Within ML-r2SCAN, the (001) surface of SrZn2Si2O7 (space group Cmcm) (from the bulk band edges) is found to have an ionization energy of 6.2 eV.
Pt(111) on NiGe(011) (MnP structure) was studied in ML-r2SCAN+rVV10 (remark: this method failed a lab check), where its work of separation equals 3.2 J/m².